Estimates, from a fitted model

For each compound: ML-estimated formation enthalpy [eV/atom]; ML-estimated highest optical phonon frequency [THz]
TiInCo2 -0.35 7.6
Sr0.9Hg0.1O -2.82 12
La2InBiBr2O5 -2.53 18
TlBr3 -0.58 6.6
Ge2Se3Cl2 -0.58 11
F3In2 -2.18 13
SrH2O2 -2.01 120
LuCu -0.24 4.2